Surrogate-model predictions for known or invented materials (not simulated directly).

We ran ML-DFT (r2SCAN) on amorphous SiO2/HfO2 with an oxide layer of 50% Sc and 50% W (remark: a learned potential made the glass; this method failed a lab check; the HfO2 is largely crystalline) and found that its ΔVth is -0.140 V. When a stack with a mixed oxide of magnesium (75%) and sodium (25%) between amorphous SiO2 and amorphous HfO2 is calculated with ML-DFT (r2SCAN) (remark: a learned potential made the glass; this method failed a lab check; the HfO2 is largely crystalline), the ΔVth is -0.754 V. We ran ML-DFT (r2SCAN) on a stack with a mixed oxide of neodymium (75%) and strontium (25%) between amorphous SiO2 and amorphous HfO2 (remark: a learned potential made the glass; this method failed a lab check; the HfO2 is largely crystalline) and found that its ΔVth is -0.774 V. When a stack with a mixed oxide of lithium (75%) and titanium (25%) between amorphous SiO2 and amorphous HfO2 is calculated with ML-DFT (r2SCAN) (remark: a learned potential made the glass; this method failed a lab check; the HfO2 is largely crystalline), the ΔVth is -0.780 V. We ran ML-DFT (r2SCAN) on amorphous SiO2/HfO2 with an oxide layer of 50% Hg and 50% Po, at 10.9×10¹⁴ cations/cm² (remark: a learned potential made the glass; this method failed a lab check; the HfO2 is largely crystalline) and found that its ΔVth is -0.802 V. When a stack with a mixed oxide of tungsten (75%) and dysprosium (25%) between amorphous SiO2 and amorphous HfO2 is calculated with ML-DFT (r2SCAN) (remark: a learned potential made the glass; this method failed a lab check; the HfO2 is largely crystalline), the ΔVth is -0.201 V. We ran ML-DFT (r2SCAN) on a stack with a mixed oxide of praseodymium (75%) and gadolinium (25%) between amorphous SiO2 and amorphous HfO2 (remark: a learned potential made the glass; this method failed a lab check; the HfO2 is largely crystalline) and found that its ΔVth is -0.584 V. We ran ML-DFT (r2SCAN) on SiO2/HfO2 (amorphous, dipole layer: Ag oxide, cation dose: 10.9×10¹⁴/cm²) (remark: a learned potential made the glass; this method failed a lab check; the HfO2 is largely crystalline) and found that its ΔVth is -0.945 V. When a stack with a mixed oxide of silver (50%) and ytterbium (50%) between amorphous SiO2 and amorphous HfO2 is calculated with ML-DFT (r2SCAN) (remark: a learned potential made the glass; this method failed a lab check; the HfO2 is largely crystalline), the ΔVth is -0.792 V. When SiO2/HfO2 (amorphous, dipole layer: Ce oxide) is calculated with ML-DFT (r2SCAN) (remark: a learned potential made the glass; this method failed a lab check; the HfO2 is largely crystalline), the ΔVth is -0.486 V. When SiO2/HfO2 (amorphous, dipole layer: Al oxide, cation dose: 3.6×10¹⁴/cm²) is calculated with ML-DFT (r2SCAN) (remark: a learned potential made the glass; this method failed a lab check; the HfO2 is largely crystalline), the ΔVth is 0.200 V. When a stack with a mixed oxide of scandium (75%) and tin (25%) between amorphous SiO2 and amorphous HfO2 is calculated with ML-DFT (r2SCAN) (remark: a learned potential made the glass; this method failed a lab check; the HfO2 is largely crystalline), the ΔVth is -0.148 V.